{"formula": "Fe4 O12 Pb1 V2", "sg": "R3m, no. 160", "case": "at 300 K", "xc": "ML-r²SCAN+U", "isotopically pure lattice thermal conductivity [W/(m K)]": 2.0}